Estimated by a model fitted to DFT

1. rhombohedral Y₆WO₁₂(011̄2) on a cubic NaF(100) substrate: ML-estimated r²SCAN+rVV10 work of separation 0.74 J/m²
2. antiperovskite Sr₃BiN(110) on a monoclinic As₂Se₃(010) substrate: ML-estimated r²SCAN+rVV10 work of separation 0.91 J/m²